These calculated values have been blurred a little, so none is exact

- Ge-I, arsenic substituting for germanium paired with antimony at a germanium site: approximate HSE06 binding energy (positive if they attract) (As_Ge(+1) + Sb_Ge(+1) → As_Ge–Sb_Ge(+2)) -0.62 eV
- 4H-SiC (P63mc), F on C's site next to vanadium (V, which isn't a vacancy) on Si's site: approximate HSE binding energy Eb for (F_C–vanadium_Si)^{-} formed from F_C^{0} + vanadium_Si^{-} (positive = bound) 2.19 eV
- Hf0.5Zr0.5O2 in hafnia's polar orthorhombic form, with Hf and Zr in alternate (001) planes, N occupying one O site in the first coordination shell of the O monovacancy: approximate HSE06 (remark: a level of N_O–v_O may be missing) +1/0 transition level relative to the CBM (downward) 1.81 eV
- monoclinic HfO2, Zr_Hf substitution beside Al on the Hf site: approximate HSE06 binding energy at E_F = mid-gap -0.03 eV
- hexagonal BN, Al at a site normally held by B and Al substituting for B side by side: approximate HSE06 (remark: Al_B–Al_B(0) has rearranged away from the named sites) +1/0 level relative to the VBM 0.6 eV
- β-Si3N4 (P63/m), C on the Si site paired with a vacancy on the N site: approximate HSE06 (remark: C_Si–v_N can rearrange into a lower defect) -1/-2 ionization level above the VBM 4.09 eV
- zinc-blende SiGe (F-43m), P on Ge's site next to a vacancy of Si, an ordered alloy: approximate HSE06 E(0/-1) − E_VBM 0.43 eV
- corundum (Al2O3), Ga on Al's site next to Mg on Al's site: approximate HSE06 binding energy with pair and constituents neutral 0.36 eV
- zinc-blende BAs, V_As-H_i pair: approximate HSE06 (remark: v_As–H_i(0) can rearrange into a lower defect; v_As–H_i can rearrange into a lower defect; v_As(0) can rearrange into a lower defect) binding energy (positive if they attract) (v_As(0) + H_i(0) → v_As–H_i(0)) 4.03 eV
- hafnon, HfSiO4, complex of P replacing a Si atom and P in place of one Si atom: approximate HSE06 (remark: some electrons of P_Si–P_Si(-6) may be the host's own; P_Si–P_Si(-6) may not be converged; the host may rearrange around P_Si–P_Si(-6); some electrons of P_Si(-3) may be the host's own) binding energy (positive if they attract) (P_Si(-3) + P_Si(-3) → P_Si–P_Si(-6)) -0.44 eV
- hexagonal La2O3, missing O atom beside substitutional Si on the La sublattice: approximate HSE06 energy gain upon Si_La(+1) + v_O(+2) → Si_La–v_O(+3) 0.15 eV
- silicon, nearest-neighbour configuration of an extra H atom between lattice sites and the Zn-on-Si substitution: approximate HSE06 binding energy for Zn_Si(-2) + H_i(+1) → Zn_Si–H_i(-1) 1.95 eV
- zinc-blende CdTe (F-43m), nearest-neighbour pair of Ag occupying one Cd site and Cl occupying one Te site: approximate HSE06 binding energy for Ag_Cd(-1) + Cl_Te(+1) → Ag_Cd–Cl_Te(0) 0.12 eV
- α-quartz SiO2, complex of Al substituting for Si and a S atom occupying an O site: approximate HSE06 stabilization energy of the pair in Al_Si(-1) + S_O(+1) → Al_Si–S_O(0) 1.83 eV
- m-ZrO2, complex of substitutional Nb on the Zr sublattice and a Si_Zr substitution: approximate HSE06 energy gain upon Nb_Zr(-1) + Si_Zr(0) → Nb_Zr–Si_Zr(-1) 0.12 eV
- BeO, interstitial S [+2], wurtzite: approximate r2SCAN migration barrier (along [1 1 0]) 0.85 eV
- wurtzite ZnO, Na on Zn's site next to Na on Zn's site: approximate HSE06 thermodynamic -1/-2 level above the valence band 1.17 eV
- quartz-type GeO2, interstitial Pd atoms in charge state 0: approximate r2SCAN migration enthalpy (along [0 0 1]) 0.73 eV
- bixbyite In2O3 (Ia-3), O_i defect adjacent to a single Zr atom replacing In: approximate HSE06 binding energy for all-neutral constituents 0.79 eV
- wurtzite GaN, first-neighbour pair formed by Fe substituting for Ga and O substituting for N: approximate HSE06 binding energy (positive if they attract) (between neutral defects) 1.75 eV
- bixbyite Y2O3, H_i interstitial: approximate HSE06 E(+1/-1) − E_VBM 3.55 eV
- ZrSiO4 (I41/amd), 1NN complex of a vacant Zr site with the P_Si substitutional defect: approximate HSE06 (remark: the host may rearrange around P_Si–v_Zr(+1); P_Si–v_Zr can rearrange into a lower defect) +1/-1 ionization level above the VBM 0.9 eV
- wurtzite AlN (P63mc), one S atom in place of a host N atom in the first coordination shell of Ca substituting for Al: approximate HSE06 binding energy (positive if they attract) (Ca_Al(+1) + S_N(+1) → Ca_Al–S_N(+2)) -0.2 eV
- zinc-blende InP, Zn_In-Zn_In pair: approximate HSE06 (remark: the host may rearrange around Zn_In–Zn_In(0)) energy of the 0/-2 transition above the valence band top -0.18 eV